Output of a DFT surrogate for known or invented materials (not first-principles results).

Sr3LaMn4Mo4O24 (P42nm) was studied in ML-r2SCAN+U, where its stiffness coefficient c<sub>11</sub> equals 284 GPa.

Within ML-r2SCAN+U, NaMoF4 (P21/c) is found to have a stiffness coefficient c<sub>11</sub> of 62 GPa.

triclinic B<sub>4</sub>As<sub>4</sub>H<sub>7</sub>O<sub>5</sub> (P-1, #2) was studied in ML-r2SCAN+rVV10, where its stiffness coefficient c<sub>11</sub> equals 46 GPa.

Ca2UO2(PO4)2 (P-1) was studied in ML-r2SCAN meta-GGA, where its stiffness coefficient c<sub>11</sub> equals 122 GPa.

rhombohedral CaMnY<sub>4</sub>O<sub>8</sub> (R3m, #160) was studied in ML-r2SCAN+U, where its stiffness coefficient c<sub>11</sub> equals 204 GPa.

Within ML-r2SCAN meta-GGA, orthorhombic Co<sub>4</sub>IrPt<sub>4</sub> (Cmcm, #63) is found to have a stiffness coefficient c<sub>11</sub> of 371 GPa.

Within ML-r2SCAN meta-GGA, triclinic Ba<sub>2</sub>WO<sub>2</sub>(TaO<sub>4</sub>)<sub>2</sub> (P-1, #2) is found to have a stiffness coefficient c<sub>11</sub> of 163 GPa.

Y2ReAl3 (R-3m) was studied in ML-r2SCAN+rVV10, where its stiffness coefficient c<sub>11</sub> equals 196 GPa.

Within ML-r2SCAN meta-GGA, rhombohedral BaPtZnPd (R3m, #160) is found to have a stiffness coefficient c<sub>11</sub> of 133 GPa.

Within ML-r2SCAN meta-GGA, orthorhombic CrRhIr<sub>2</sub> (Ama2, #40) is found to have a stiffness coefficient c<sub>11</sub> of 531 GPa.

Within ML-r2SCAN meta-GGA, hexagonal Sc<sub>3</sub>PdGa<sub>5</sub> (P-62m, #189) is found to have a stiffness coefficient c<sub>11</sub> of 183 GPa.

monoclinic Sr<sub>5</sub>Ru<sub>2</sub>O<sub>12</sub> (C2/m, #12) was studied in ML-r2SCAN meta-GGA, where its stiffness coefficient c<sub>11</sub> equals 162 GPa.

Within ML-r2SCAN meta-GGA, Mg2Zn3Al6 (R-3m) is found to have a stiffness coefficient c<sub>11</sub> of 106 GPa.

Ba5SiO4F6 (C2/c) was studied in ML-r2SCAN+rVV10, where its stiffness coefficient c<sub>11</sub> equals 96 GPa.

LaRh2Pt5Al4 (I4mm) was studied in ML-r2SCAN meta-GGA, where its stiffness coefficient c<sub>11</sub> equals 268 GPa.

Within ML-r2SCAN meta-GGA, tetragonal Au<sub>2</sub>PtAl (P4/mmm, #123) is found to have a stiffness coefficient c<sub>11</sub> of 219 GPa.

Within ML-r2SCAN meta-GGA, tetragonal Ti<sub>2</sub>Hf<sub>2</sub>Pt<sub>2</sub>PdAl (P-4m2, #115) is found to have a stiffness coefficient c<sub>11</sub> of 229 GPa.

SmCo3B2 (P6/mmm) was studied in ML-r2SCAN meta-GGA, where its stiffness coefficient c<sub>11</sub> equals 375 GPa.

Hf3RuAl3Mg2 (P-62m) was studied in ML-r2SCAN meta-GGA, where its stiffness coefficient c<sub>11</sub> equals 183 GPa.

monoclinic Mn<sub>3</sub>V<sub>3</sub>Ni<sub>6</sub>S<sub>16</sub> (Pm, #6) was studied in ML-r2SCAN+rVV10, where its stiffness coefficient c<sub>11</sub> equals 110 GPa.

triclinic ZnFeHgSbO<sub>6</sub> (P1, #1) was studied in ML-r2SCAN+U, where its stiffness coefficient c<sub>11</sub> equals 252 GPa.

Within ML-r2SCAN meta-GGA, rhombohedral SrLa<sub>3</sub>Hg<sub>4</sub>Pd<sub>4</sub> (R3c, #161) is found to have a stiffness coefficient c<sub>11</sub> of 97 GPa.

Within ML-r2SCAN meta-GGA, tetragonal La<sub>5</sub>Mg<sub>10</sub>In<sub>3</sub>Pd<sub>6</sub> (P4/mmm, #123) is found to have a stiffness coefficient c<sub>11</sub> of 89 GPa.

Within ML-r2SCAN meta-GGA, hexagonal Yb<sub>3</sub>CuIn<sub>3</sub>B<sub>2</sub> (P-62m, #189) is found to have a stiffness coefficient c<sub>11</sub> of 133 GPa.

orthorhombic H<sub>4</sub>Ga<sub>3</sub> (Fmm2, #42) was studied in ML-r2SCAN meta-GGA, where its stiffness coefficient c<sub>11</sub> equals 51 GPa.

Ni5W2Ti (I4/mmm) was studied in ML-r2SCAN meta-GGA, where its stiffness coefficient c<sub>11</sub> equals 334 GPa.

monoclinic La<sub>2</sub>Ni<sub>7</sub>Si<sub>3</sub> (P2/m, #10) was studied in ML-r2SCAN meta-GGA, where its stiffness coefficient c<sub>11</sub> equals 221 GPa.

ScHfNb2Sb2 (I4mm) was studied in ML-r2SCAN meta-GGA, where its stiffness coefficient c<sub>11</sub> equals 149 GPa.

Within ML-r2SCAN meta-GGA, monoclinic AuGeTe (P2<sub>1</sub>/c, #14) is found to have a stiffness coefficient c<sub>11</sub> of 71 GPa.

cubic MnZn<sub>17</sub>Ag<sub>7</sub>Ir<sub>7</sub> (Fm-3m, #225) was studied in ML-r2SCAN meta-GGA, where its stiffness coefficient c<sub>11</sub> equals 192 GPa.

Within ML-r2SCAN meta-GGA, Mo2CoAl3 (P63/mmc) is found to have a stiffness coefficient c<sub>11</sub> of 353 GPa.

cubic CuScCr<sub>4</sub>S<sub>8</sub> (F-43m, #216) was studied in ML-r2SCAN meta-GGA, where its stiffness coefficient c<sub>11</sub> equals 133 GPa.